At the ML-r2SCAN meta-GGA level, Mg2SO (P4/mmm, No. 123) shows an in-plane (ab) electron effective mass of 0.4 mₑ.
At the ML-r2SCAN+U level, La3TiCrSb4O18 (P42nm) shows an in-plane (ab) electron effective mass of 0.7 mₑ.
At the ML-r2SCAN+rVV10 level, ordered Cs0.5Rb0.375Li0.125H (R-3m, No. 166) shows an in-plane (ab) electron effective mass of 0.6 mₑ.
At the ML-r2SCAN+U level, CuMnRuO6 (P42nm) shows an in-plane (ab) electron effective mass of 1.6 mₑ.